Re: ML-estimated isotropic shear modulus of Pnma SbInTe
It's 13 gigapascals. Re: ML-estimated isotropic shear modulus of SrHo2Fe2O7
It's 76 gigapascals.